PdVS4 (#8)
functional: ML-r2SCAN+rVV10
shear modulus: 22.4 GPa

CaAl3Tl4InC5O19 (#8)
functional: ML-r2SCAN+rVV10
shear modulus: 29.2 GPa

Y3Au3RhPtCu (#174)
functional: ML-DFT (r2SCAN)
shear modulus: 36.6 GPa

Ba3GaSe4Cl (#51)
functional: ML-r2SCAN+rVV10
shear modulus: 20.8 GPa

CsLu3Ta2W2O16 (#13)
functional: ML-DFT (r2SCAN)
shear modulus: 43.3 GPa

KFe3Cu2S3O3 (P1)
functional: ML-DFT (r2SCAN)
shear modulus: 18.7 GPa

Hf2NH2 (#164)
functional: ML-DFT (r2SCAN)
shear modulus: 95 GPa

SrIn2O4 (#227)
functional: ML-DFT (r2SCAN)
shear modulus: 29.8 GPa

Ti2SiP3 (#115)
functional: ML-DFT (r2SCAN)
shear modulus: 95 GPa

NbMo2O8 (#164)
functional: ML-DFT (r2SCAN)
shear modulus: 19.4 GPa

Ca2CuFe2 (#12)
functional: ML-DFT (r2SCAN)
shear modulus: 23.4 GPa

Ta2AlNiPd (#19)
functional: ML-DFT (r2SCAN)
shear modulus: 77 GPa

Y2Sc2CoSiO (#12)
functional: ML-DFT (r2SCAN)
shear modulus: 59 GPa

Ca2(SeO4)(TeO3) (#4)
functional: ML-DFT (r2SCAN)
shear modulus: 23.5 GPa

Lu2HfS5 (#12)
functional: ML-r2SCAN+rVV10
shear modulus: 29.5 GPa

ordered Y4Al0.5Ga2.5 (#115)
functional: ML-DFT (r2SCAN)
shear modulus: 36.3 GPa

CrIr2Ag (#12)
functional: ML-DFT (r2SCAN)
shear modulus: 93 GPa

PrRe4In2 (Cmmm)
functional: ML-DFT (PBEsol)
shear modulus: 70 GPa

Ca2Ga2Se5 (P-3m1)
functional: ML-r2SCAN+rVV10
shear modulus: 20.2 GPa

Ti13Nb9S26 (#156)
functional: ML-r2SCAN+rVV10
shear modulus: 78 GPa

CuCoIrS4 (#74)
functional: ML-DFT (r2SCAN)
shear modulus: 53 GPa

Mg4Ga12Si4Ir3Pd (#156)
functional: ML-DFT (r2SCAN)
shear modulus: 42.0 GPa

KYLuCd2AgTe6 (#160)
functional: ML-DFT (r2SCAN)
shear modulus: 14.9 GPa

Y6CuS4 (#63)
functional: ML-DFT (r2SCAN)
shear modulus: 43.2 GPa